Machine-learning estimates, not calculations

{"formula": "rutile GeO2", "sg": "P42/mnm", "case": "Na_Ge-S_O complex", "xc": "estimated HSE06", "remark": "shallow levels aren't counted", "transition level below conduction band (+2/+1) [eV]": 2.38}
{"formula": "diamond-cubic Ge", "sg": "Fd-3m", "case": "Au on Ge's site next to O on Ge's site", "xc": "ML-predicted HSE06", "remark": "shallow levels aren't counted", "CBM-referenced depth of ε(0/-1) [eV]": 0.24}
{"formula": "monoclinic InGaZnO4", "sg": "P2/m", "case": "complex of a Sn substitutional on Ga and a vanadium interstitial defect, an ordered alloy", "xc": "ML-estimated hybrid DFT (HSE06)", "remark": "shallow levels aren't counted", "(+2/+3) thermodynamic transition level below the conduction band edge [eV]": 0.92}
{"formula": "α-Al2O3", "case": "one O atom in an interstitial position in the first coordination shell of the Se-on-O substitution", "xc": "estimated HSE06", "remark": "shallow levels aren't counted", "E_C − ε(+4/+3) [eV]": 7.84}
{"formula": "monoclinic ZrO2", "sg": "P21/c", "case": "Ag-on-Zr substitution adjacent to Zn occupying one Zr site", "xc": "ML-estimated HSE06", "remark": "shallow levels aren't counted", "-1/-2 thermodynamic level below the CBM [eV]": 3.79}
{"formula": "litharge-type SnO", "case": "Sr on Sn's site next to interstitial N", "xc": "estimated HSE06", "remark": "shallow levels aren't counted", "transition level below conduction band (+1/-1) [eV]": 0.27}
{"formula": "MgO", "sg": "Fm-3m", "case": "1NN complex of Li at a site normally held by Mg with F at an interstitial site", "xc": "ML-predicted HSE06", "remark": "shallow levels aren't counted", "depth of the 0/-1 level below the CBM [eV]": 5.07}
{"formula": "monoclinic HfO2", "case": "Se on O's site next to interstitial C", "xc": "surrogate HSE06", "remark": "shallow levels aren't counted", "transition level below conduction band (+4/+2) [eV]": 2.84}
{"formula": "β-Ga2O3", "sg": "C2/m", "case": "Li occupying one Ga site with one P atom in place of a host O atom as its nearest neighbour", "xc": "surrogate HSE06", "remark": "shallow levels aren't counted", "transition level below conduction band (+3/+1) [eV]": 1.5}
{"formula": "zinc-blende BAs", "case": "boron vacancy beside molybdenum substituting for boron", "xc": "ML-estimated HSE06", "remark": "shallow levels aren't counted", "transition level below conduction band (+1/0) [eV]": 1.45}
{"formula": "wurtzite GaN", "case": "Ag_Ga-Hf_Ga complex", "xc": "surrogate HSE06", "remark": "shallow levels aren't counted", "transition level below conduction band (0/-1) [eV]": 2.02}
{"formula": "α-quartz SiO2", "sg": "P3221", "case": "F-on-O substitution as a nearest neighbour of Li at an interstitial site", "xc": "surrogate HSE06", "remark": "shallow levels aren't counted", "transition level below conduction band (0/-2) [eV]": 0.12}